Surrogate-model predictions

{"compound": "MgS(100) [Fm-3m] on top of C(110) [Fd-3m]", "method": "ML-r2SCAN+rVV10", "work of separation [J m⁻²]": 0.7}
{"compound": "LiPd(10-10) [P-6m2] on top of CaTi2O4(021) [Cmcm]", "method": "ML-r2SCAN+rVV10", "work of separation [J m⁻²]": 3.1}